These calculated values have been blurred a little, so none is exact.

For migration of the B interstitial in Rh, the migration barrier in all three dimensions expected from approximate DFT-r2SCAN is about 1.89 eV.
If approximate DFT-r2SCAN is used for antimony in platinum at 900 K, the resulting Gibbs energy of GB segregation is 0.02 eV.
Result for the (P<sub>Si</sub>–N<sub>i</sub>) defect complex in 4H-CSi (remark: N_i can rearrange into a lower defect), approximate DFT-HSE06 level, binding energy E<sub>b</sub> (neutral defects, positive if bound): 1.83 eV.
Density functional theory with approximate r²SCAN+rVV10 with HSE06 band edges puts the valence band discontinuity ΔE<sub>v</sub> (positive if higher in Te) for trigonal Te(10-10) on rock-salt NiO(100) at 1.43 eV.
Approximate DFT-r2SCAN | the (As<sub>N</sub>–Mn<sub>Ga</sub>) defect complex in GaN | transition level ε(−1/0) measured from the VBM | about 2.91 eV
For the (La<sub>Hf</sub>–Mg<sub>Hf</sub>) defect complex in monoclinic HfO<sub>2</sub> (remark: the host may rearrange around La_Hf–Mg_Hf(-1)), the approximate DFT-r2SCAN metastable transition level ε(−2/−1) measured from the VBM is about 1.71 eV.
For a system consisting of migration of the As interstitial in CdTe (1+ charge state), the approximate DFT-HSE06 migration barrier in all three dimensions is 0.7 eV.
Using approximate DFT-r2SCAN, we find that the binding energy E<sub>b</sub> (C<sub>Si</sub><sup>0</sup> + F<sub>i</sub><sup>-1</sup> → (C<sub>Si</sub>-F<sub>i</sub>)<sup>-1</sup>, positive if bound) for C on Si's site next to interstitial F in diamond cubic Si (Fd-3m) is 0.0 eV.
Property: conduction band discontinuity ΔE<sub>c</sub> (positive if higher in Cu<sub>2</sub>WS<sub>4</sub>); system: a vertical Cu<sub>2</sub>WS<sub>4</sub>/HfNBr heterostructure of monolayers; approximate r²SCAN+rVV10 with HSE06 band edges value: 0.21 eV.
Property: segregation energy per point defect; system: a Σ19(331) grain boundary in Rh, second form, with O for its tight atom; approximate r²SCAN (VASP, on a learned potential's structure, cutoff ev: 450, mesh ang: 32, semicore: True) value: -1.33 eV.
Checked the approximate DFT-r2SCAN energy of segregation to the interface from within Si<sub>0.75</sub>Ge<sub>0.25</sub> for Be in place of Ge or Si at the interface of Si0.75Ge0.25 on Si(110) (0.6×10¹⁴ per cm²) (remark: the alloy is an ordered stand-in) and got 0.00 eV.
For Mo-vacancy-assisted migration of Mo-site Ti in Mo, the approximate DFT-r2SCAN activation energy of diffusion is 4.3 eV.
The predicted metastable transition level ε(+1/+2) measured from the VBM for the (Hf<sub>Al</sub>–N<sub>O</sub>) defect complex in rhombohedral AlLaO<sub>3</sub> (R-3c, No. 167), using approximate DFT-HSE06, is about 1.3 eV.
The value we adopt for the approximate HSE06 (VASP, unrelaxed) ΔΦ<sub>Bn</sub> of Al_Si at the a-Ti<sub>0.50</sub>Si<sub>0.50</sub>/Si contact (sample 6, plane 1, site 3, neighbours: 4 Ti, 2 Si) is 0.11 eV.
If you need the ideal work of separation with unrelaxed surfaces for largely disordered Ir<sub>3</sub>Tl on an amorphous ZrO<sub>2</sub> substrate, interfacial oxygen 7 nm⁻² (remark: a learned potential made the glass), approximate DFT-r2SCAN gives 1.63 J/m².
Checked the approximate DFT-r2SCAN activation energy of diffusion for Zr migration by the vacancy mechanism in W (Im-3m, bcc, on W's site, paired with a vacancy of W) and got about 5.1 eV.
The approximate DFT-HSE06 functional places the energy of the highest saddle point for an impurity jump for Zr-vacancy-assisted migration of Zr-site Mg in monoclinic O<sub>2</sub>Zr (P2<sub>1</sub>/c, No. 14, 6- charge state) (remark: The guest and the vacancy have formal charges of one sign, so they may repel, and be kept together only by the definition) at about 1.27 eV.
For migration of the Zn interstitial in bixbyite O<sub>3</sub>Y<sub>2</sub> (Ia-3, No. 206, neutral charge state) (remark: In r2SCAN a form with the displaced host atom further from the guest, or the host further rearranged, lies up to 0.4 eV below the lowest compact form), the migration barrier in all three dimensions expected from approximate DFT-HSE06 is about 0.1 eV.
